Estimates for ideal, clean interfaces

We ran estimated r2SCAN+rVV10 on HZO(001) [P2_1] [ferroelectric hafnia (100)] with a CuBS2(101) [I-42d] overlayer and found that its work of separation per unit area is 0.91 J/m^2.
We ran estimated r2SCAN+rVV10 on yttrium dodecaboride (111) [Fm-3m] with a titanium(0001) [P6_3/mmc] overlayer and found that its work of separation per unit area is 8.39 J/m^2.
When MgCu2(100) [Fd-3m] with a Ta3Al2C(100) [P4_132] overlayer is calculated with estimated r2SCAN+rVV10, the work of separation per unit area is 3.57 J/m^2.
We ran estimated r2SCAN+rVV10 on Cu2ZnSiTe4(001) [I-42m] with a titanium aluminide (001) [P4/mmm] overlayer (remark: this method failed a lab check: work of separation) and found that its work of separation per unit area is 2.94 J/m^2.
We ran estimated r2SCAN+rVV10 on titanium digermanide (001) [Fddd] with a nickel carbide (01-12) [R-3c] overlayer and found that its work of separation per unit area is 4.42 J/m^2.
We ran estimated r2SCAN+rVV10 on cadmium bromide (0001) [P6_3mc] [4H polytype] with a calcium sulfate (100) [Cmcm] overlayer and found that its work of separation per unit area is 0.18 J/m^2.
When zinc sulfide (10-10) [P6_3mc] with a LiPd(0001) [P-6m2] overlayer is calculated with estimated r2SCAN+rVV10 (remark: this method failed a lab check: work of separation), the work of separation per unit area is 1.31 J/m^2.
We ran estimated r2SCAN+rVV10 on nickel germanide (001) [Pnma] with a zinc(0001) [P6_3/mmc] overlayer and found that its work of separation per unit area is 1.71 J/m^2.
We ran estimated r2SCAN+rVV10 on TbMg(110) [Pm-3m] with a palladium monotelluride (0001) [P6_3/mmc] overlayer and found that its work of separation per unit area is 2.74 J/m^2.
When Fm-3m Pd(100) on Pnma Na2S5(110) is calculated with estimated r2SCAN+rVV10 (remark: this method failed a lab check: work of separation), the work of separation per unit area is 1.87 J/m^2.
We ran estimated r2SCAN+rVV10 on Nb(110) on Ti-ended Ti5Si3(10−11) (Mn5Si3 structure) (remark: this method has passed no lab check, and failed one on pairs that react) and found that its interface separation energy is 4 J/m^2.
When PdHg(101) [P4/mmm] with a gold(110) [Fm-3m] overlayer is calculated with estimated r2SCAN+rVV10, the work of separation per unit area is 2.14 J/m^2.
When Fm-3m MgO(100) on Fm-3m SnF3(100) is calculated with estimated r2SCAN+rVV10, the work of separation per unit area is 0.55 J/m^2.
When strontium pyrotantalate (010) [Cmcm] with a tin monoxide (001) [P4/nmm] overlayer is calculated with estimated r2SCAN+rVV10, the work of separation per unit area is 0.34 J/m^2.
We ran estimated r2SCAN+rVV10 on an osmium(0001)/rutile-type titanium dioxide (101) stack (remark: this method failed a lab check: a work of adhesion's change between two substrates) and found that its interface separation energy is 1.63 J/m^2.
When Bi2Al4O9(001) [Pbam] with a Bi2Se3O10(100) [C2/c] overlayer is calculated with estimated r2SCAN+rVV10, the work of separation per unit area is 0.45 J/m^2.
When germanium selenide (001) [Pnma] with a silver(III) oxide (010) [Fdd2] overlayer is calculated with estimated r2SCAN+rVV10, the work of separation per unit area is 2.89 J/m^2.
We ran estimated r2SCAN+rVV10 on a ruthenium aluminide (110)/lithium tantalate (10−10) stack (remark: this method failed a lab check: a work of adhesion's change between two substrates) and found that its interface separation energy is 1.41 J/m^2.
When Pnma SrCaGe(001) on P2/c InTaO4(010) is calculated with estimated r2SCAN+rVV10, the work of separation per unit area is 1.62 J/m^2.
When calcium titanate (001) [Pnma] with a zinc germanium phosphide (110) [I-42d] overlayer is calculated with estimated r2SCAN+rVV10, the work of separation per unit area is 1.04 J/m^2.
When scandium trialuminide (100) [Pm-3m] with an aluminum(100) [Fm-3m] overlayer is calculated with estimated r2SCAN+rVV10, the work of separation per unit area is 2.59 J/m^2.
We ran estimated r2SCAN+rVV10 on P63/mmc Hf(0001) on P63mc CdS(0001)A (remark: this method failed a lab check: work of separation) and found that its work of separation per unit area is 2.84 J/m^2.
We ran estimated r2SCAN+rVV10 on an osmium(0001)/dimolybdenum nitride (101) stack (remark: this method has passed no lab check, and failed one on pairs that react) and found that its interface separation energy is 4.53 J/m^2.
We ran estimated r2SCAN+rVV10 on molybdenum trioxide (100) [Pnma] with a scandium oxysulfide (0001) [P6_3/mmc] overlayer and found that its work of separation per unit area is 0.37 J/m^2.